Surrogate-model predictions for real and hypothetical materials

Crystal & Space group & System & Theory & Remark & Result \\
\hline
melt-quenched amorphous (TiO₂)₀.₆₂₆(Al₂O₃)₀.₂₂₇(ZrO₂)₀.₁₄₇ & - & - & ML-r2SCAN+rVV10 & a learned potential made the glass & density 3.9 g/cm³ \\
Li2Pr2Ti3O10 & Pmmn & (201) surface, from the bulk band edges & ML-r²SCAN & 4f levels left out & ionization energy 6.1 eV \\
P6₃/mmc Tl(10-11)/P6₃22 BaAl₂O₄(0001) Schottky contact & - & - & ML-r2SCAN+rVV10 with HSE06 band edges & this method failed a lab check & electron barrier 1.8 eV \\
monolayer HfSe2 on Sc(10-10) & - & - & ML-r2SCAN+rVV10 with HSE06 band edges & this method failed a lab check & electron barrier 0.3 eV \\
Mn₃Cr₂O₈ & C2/m, no. 12 & - & ML-r2SCAN+U & - & shear modulus 83 GPa \\
Pt(111)–Ta-terminated Ta₂N(0001) (ε-Fe2N type) interface & - & - & ML-r2SCAN+rVV10 & this method failed a lab check & work of separation 6.2 J/m² \\
1L InSe/PtTe & - & - & ML-r2SCAN+rVV10 with HSE06 band edges & this method failed a lab check & electron barrier 0.7 eV \\
amorphous Si65Ga9Se26 & - & - & an ML model of a learned potential & - & density 3.7 g/cm³ \\
Tl(0001)–In₂O₃(0001) (corundum structure) interface & - & - & ML-r2SCAN+rVV10 with HSE06 band edges & - & electron barrier -0.3 eV \\
Rb3TlMo2I2Br10 & I4mm & - & ML-r2SCAN+U+rVV10 & - & hole mass 1.7 m_e \\
junction between β-Al₁.₂₅In₀.₂₅Ga₀.₅O₃ and β-(AlₓGa₁₋ₓ)₂O₃ (x = 0.625) on β-Al₀.₅Ga₁.₅O₃(010) & - & - & an ML model of a dielectric-dependent hybrid + SOC & this method failed a lab check & hole barrier from the first layer into the second -0.1 eV \\
junction between Al₀.₉₃₇₅Ga₀.₀₆₂₅As₀.₃₇₅Sb₀.₆₂₅ and In₀.₀₆₂₅Ga₀.₉₃₇₅As₀.₁₂₅Sb₀.₈₇₅ on InP(001) & - & - & ML-HSE06 + SOC & this method failed a lab check & hole barrier from the first layer into the second -0.7 eV \\
a-Ga₅₉Cr₄₁ (at.%) & - & - & ML-r²SCAN & a learned potential made the glass & density 6.7 g/cm³ \\
CdZnTe2 & Cm & Te on Zn's site & ML-HSE & further charges may be stable & transition level above valence band (+1/0) 0.4 eV \\
P6₃mc CdS(0001)A covered by Pna2₁ LiB₃O₅(100) & - & - & ML-r2SCAN+rVV10 with HSE06 band edges & - & valence offset (film less substrate) -3.1 eV \\
melt-quenched amorphous Si₀.₅₁Y₀.₃₄Al₀.₁₅O₀.₉₃₃N₀.₅₄₈ & - & - & ML-r²SCAN & a learned potential made the glass & formation energy -2.5 eV/atom \\
Ga14Se19 & Pc & - & ML-r²SCAN & - & shear modulus 19 GPa \\
CaNb₂Cu₃O₉ & I-4, no. 82 & - & ML-r²SCAN & without LO-TO splitting & highest zone-center phonon frequency 798 cm-1 \\
amorphous Si1O0.8N0.8 on GaN & - & - & ML-r2SCAN with hybrid band edges & a learned potential made the glass; this method failed a lab check & electron barrier 3.0 eV \\
Y₃Co₂Zn₂(20-1) surface & C2/m, no. 12 & - & ML-r²SCAN & - & surface energy 1.1 J/m2 \\
Sr3N2 & Ia-3 & Sr migration by the interstitial mechanism, charge: 2, path: the easiest & ML-HSE06 on a learned potential's paths & - & migration barrier 0.7 eV \\
junction between GaAs and AlAs₁₋ₓSbₓ (x = 0.25) on InP(001) & - & - & ML-HSE06 + SOC & this method failed a lab check & electron barrier from the first layer into the second 0.5 eV \\
Rb₂Li₂RhO₄ & C2/m, no. 12 & Li-on-Rh antisite defect & ML-r2SCAN with HSE06 band edges & further charges may be stable & transition level above valence band (+1/0) 0.6 eV \\
Ni(001)–MoB(112) (α-MoB type) interface & - & - & ML-r2SCAN+rVV10 & this method failed a lab check & work of separation 4.7 J/m² \\
Sc₂Tl₃Pb₃Se₁₂ & Fmm2, no. 42 & - & ML-r2SCAN+rVV10 & without LO-TO splitting & highest zone-center phonon frequency 252 cm-1 \\
Zr & P6/mmm, no. 191 & dilute Mg solute & ML-r²SCAN & - & heat of solution from its element 0.3 eV \\
junction between BaₓSr₁₋ₓHfO₃ (x = 0.5) and SrZrO₃ on La₀.₅Bi₀.₅AlO₃(001) & - & - & an ML model of a dielectric-dependent hybrid + SOC & this method failed a lab check & electron barrier from the first layer into the second 0.0 eV \\
Pd₂Ga/Si(111) Schottky junction, with segregated Cl & - & - & ML-r2SCAN with HSE06 band edges & this method failed a lab check & electron barrier 0.6 eV \\
1L PtTe₂/Y(0001) & - & - & ML-r2SCAN+rVV10 with HSE06 band edges & this method failed a lab check & electron barrier 1.0 eV \\
RbTl₂NpF₈ & I-4m2, no. 119 & - & ML-r²SCAN & - & static dielectric constant 13 \\
Hf₅Ta₄Zn₂N₄(001) surface & P-1, no. 2 & - & ML-r²SCAN & - & surface energy 1.9 J/m2 \\
1L PtS₂/Mo(110) & - & - & ML-r2SCAN+rVV10 with HSE06 band edges & this method failed a lab check & electron barrier 1.3 eV \\